* LaPd5 on InAlP2(001): ML-r²SCAN with HSE06 band edges (remark: this method failed a lab check) electron barrier 1.15 eV